Ti5Si3/AlN(000-1); ML-DFT (r2SCAN); interface energy 2.38 J m⁻²
ZrN/GaP(001); ML-DFT (r2SCAN); interface energy 1.43 J m⁻²